Estimates from a network trained on simulations for known or invented materials (not first-principles results):

[ML-r²SCAN+rVV10] (11-1)-oriented ReNClF5 surface in #11: E_surf = 0.13 J m-2